Estimated by a model fitted to DFT

1. R3̄m RbTmO₂(101̄4) covered by P6̄m2 WC(101̄1): ML-predicted r2SCAN+rVV10 (remark: this method failed a lab check: work of separation) ideal work of separation 1.86 J m-2